Machine-learning estimates for materials that may not exist (not first-principles results).

When a stack of two Bi₂S₃ monolayers is calculated with ML-r2SCAN+rVV10 (remark: this method failed a lab check), the interfacial work of separation is 0.271 J/m^2.
We ran ML-r2SCAN+rVV10 on a stack of two MgCu₃Cl₂(OH)₆ monolayers (remark: this method failed a lab check) and found that its interfacial work of separation is 0.740 J/m^2.
When a stack of two Bi₂Te₂S monolayers is calculated with ML-r2SCAN+rVV10 (remark: this method failed a lab check), the interfacial work of separation is 0.289 J/m^2.
When a stack of two ThTe₂Br₂ monolayers is calculated with ML-r2SCAN+rVV10 (remark: this method failed a lab check), the interfacial work of separation is 0.229 J/m^2.
When a stack of two HfSiTe monolayers is calculated with ML-r2SCAN+rVV10 (remark: this method failed a lab check), the interfacial work of separation is 0.442 J/m^2.
When a stack of two NbTe₂ monolayers is calculated with ML-r2SCAN+rVV10 (remark: this method failed a lab check), the interfacial work of separation is 0.452 J/m^2.
When a stack of two SnCPH₃O₃ monolayers is calculated with ML-r2SCAN+rVV10 (remark: this method failed a lab check), the interfacial work of separation is 0.205 J/m^2.
When a stack of two MgHBr monolayers is calculated with ML-r2SCAN+rVV10 (remark: this method failed a lab check), the interfacial work of separation is 0.219 J/m^2.
We ran ML-r2SCAN+rVV10 on a stack of two WCu₂Se₄ monolayers (remark: this method failed a lab check) and found that its interfacial work of separation is 0.311 J/m^2.
We ran ML-r2SCAN+rVV10 on a stack of two NiSO₃ monolayers (remark: this method failed a lab check) and found that its interfacial work of separation is 0.326 J/m^2.
We ran ML-r2SCAN+rVV10 on a stack of two CrS₂I₂ monolayers (remark: this method failed a lab check) and found that its interfacial work of separation is 0.226 J/m^2.
When a stack of two BaSbSe₂F monolayers is calculated with ML-r2SCAN+rVV10 (remark: this method failed a lab check), the interfacial work of separation is 0.332 J/m^2.
We ran ML-r2SCAN+rVV10 on bilayer Mn3SiTe6 (remark: this method failed a lab check) and found that its interfacial work of separation is 0.377 J/m^2.
We ran ML-r2SCAN+rVV10 on bilayer CuGe (remark: this method failed a lab check) and found that its interfacial work of separation is 0.420 J/m^2.
When a stack of two NiAsS₃ monolayers is calculated with ML-r2SCAN+rVV10 (remark: this method failed a lab check), the interfacial work of separation is 0.296 J/m^2.
When a stack of two PdS₂ monolayers is calculated with ML-r2SCAN+rVV10 (remark: this method failed a lab check), the interfacial work of separation is 0.400 J/m^2.